Estimates for ideal, clean interfaces

estimated r2SCAN+rVV10 run on I4/mmm TiH2(112) on P21/c As2Se3(010) (remark: this method failed a lab check: work of separation) finished: work of separation W_sep = 1.14 J m⁻²
estimated r2SCAN+rVV10 run on V3Si(110) [Pm-3n]/YSi(111) [Cmcm] finished: work of separation W_sep = 3.17 J m⁻²
estimated r2SCAN+rVV10 run on NaF(100) [Fm-3m]/AgLaOS(001) [P4/nmm] finished: work of separation W_sep = 0.46 J m⁻²
estimated r2SCAN+rVV10 run on Co2FeSi(110) [Fm-3m]/AlF3(10-14) [R-3c] (remark: this method failed a lab check: work of separation) finished: work of separation W_sep = 0.49 J m⁻²
estimated r2SCAN+rVV10 run on P63/mmc Cr2AlC(10-10) on Pm-3m SrTl(110) finished: work of separation W_sep = 1.49 J m⁻²
estimated r2SCAN+rVV10 run on CrI3(0001) [R-3]/RbErO2(0001) [R-3m] finished: work of separation W_sep = 0.28 J m⁻²
estimated r2SCAN+rVV10 run on Pm-3m RbAu(110) on P-3m1 Ba5Nb4O15(0001) finished: work of separation W_sep = 0.64 J m⁻²
estimated r2SCAN+rVV10 run on FePt(101) [P4/mmm]/SiO2(10-10) [P3221] (remark: this method failed a lab check: work of separation) finished: work of separation W_sep = 2.06 J m⁻²